## Sc2BaSe4(20-3) surface (P2/m), from the bulk band edges
ML-r2SCAN+rVV10 results
ionization potential (IP): 4.97 eV

## PdCaO2(10-14) surface (R-3m), from the bulk band edges
ML-DFT-r2SCAN results
ionization potential (IP): 4.15 eV

## TaZr2GaO8(10-1) surface (P-1), from the bulk band edges
ML-r2SCAN+rVV10 results
ionization potential (IP): 7.14 eV

## Ag2MnF6(011) surface (P-1), from the bulk band edges
ML-DFT-HSE06 results
ionization potential (IP): 8.47 eV

## In3P2O8(611) surface (I-43d), from the bulk band edges
ML-DFT-HSE06 results
ionization potential (IP): 7.47 eV

## C10H15NO3(101) surface (P21), from the bulk band edges
ML-DFT-HSE06 results
ionization potential (IP): 6.45 eV

## Sr6K9Cl3O17(210) surface (Pm-3m), from the bulk band edges
ML-DFT-r2SCAN results
ionization potential (IP): 2.83 eV

## barium nitride(10-17) surface (R-3c), from the bulk band edges
ML-DFT-r2SCAN results
ionization potential (IP): 1.96 eV

## Ca2TeO5(100) surface (P21/c), from the bulk band edges
ML-DFT-r2SCAN results
ionization potential (IP): 5.34 eV

## CoB8O4F4·4H2O(101) surface (P-1), from the bulk band edges
ML-DFT-HSE06 results
ionization potential (IP): 7.87 eV

## BiSnBSe4 (P21), (100) surface, from the bulk band edges
ML-r2SCAN+rVV10 results
ionization potential (IP): 5.35 eV

## ordered Ge0.1Si0.9C(001) surface (Pmm2), from the bulk band edges
ML-DFT-HSE06 results
ionization potential (IP): 5.70 eV

## PdCuRbSe5(10-3) surface (P21/m), from the bulk band edges
ML-DFT-HSE06 results
ionization potential (IP): 5.18 eV

## TlTaOBr4 (C2), (100) surface, from the bulk band edges
ML-DFT-HSE06 results
ionization potential (IP): 7.16 eV

## zinc difluoride(100) surface (P21/c), from the bulk band edges
ML-DFT-HSE06 results
ionization potential (IP): 10.24 eV

## Cs2KInF6 (Fm-3m), (331) surface, from the bulk band edges
ML-DFT-HSE06 results
ionization potential (IP): 8.75 eV

## TeBrCl(001) surface (P21/c), from the bulk band edges
ML-r2SCAN+rVV10 results
ionization potential (IP): 6.42 eV

## MgSO4 (Pnma), (100) surface, from the bulk band edges
ML-DFT-HSE06 results
ionization potential (IP): 9.68 eV

## ScWP3O12(11-20) surface (R-3), from the bulk band edges
ML-DFT-r2SCAN results
ionization potential (IP): 9.79 eV

## Pt2NiZnO4(131) surface (F222), from the bulk band edges
ML-r2SCAN+U results
ionization potential (IP): 5.33 eV

## CrFeLi2O4(001) surface (C2), from the bulk band edges
ML-r2SCAN+U results
ionization potential (IP): 3.35 eV

## RbHoSe2 (R-3m), (11-23) surface, from the bulk band edges
ML-DFT-HSE06 results
remark: 4f levels left out
ionization potential (IP): 4.76 eV

## RhMnBaO6(0001) surface (P312), from the bulk band edges
ML-r2SCAN+U results
ionization potential (IP): 3.17 eV

## Ti2NaH2F11(100) surface (P-1), from the bulk band edges
ML-DFT-r2SCAN results
ionization potential (IP): 10.48 eV

## Ba3As2O6 (P-1), (012) surface, from the bulk band edges
ML-DFT-r2SCAN results
ionization potential (IP): 4.55 eV

## BaAgP (P63/mmc), (10-11) surface, from the bulk band edges
ML-DFT-r2SCAN results
ionization potential (IP): 2.13 eV

## Bi2TeS5 (Cmcm), (010) surface, from the bulk band edges
ML-DFT-HSE06 results
ionization potential (IP): 6.05 eV

## NiCl2·2H2O (C2/m), (100) surface, from the bulk band edges
ML-r2SCAN+U+rVV10 results
ionization potential (IP): 6.97 eV

## MnGeCo2O6(10-14) surface (R-3), from the bulk band edges
ML-r2SCAN+U results
ionization potential (IP): 6.53 eV

## AlNa5KAs3(001) surface (C2/m), from the bulk band edges
ML-DFT-HSE06 results
ionization potential (IP): 2.69 eV

## KYSeO3Br2(001) surface (P-1), from the bulk band edges
ML-DFT-r2SCAN results
ionization potential (IP): 7.10 eV

## Gd2Zr3VNi3Sn3O23 (P1), (110) surface, from the bulk band edges
ML-DFT-HSE06 results
ionization potential (IP): 6.98 eV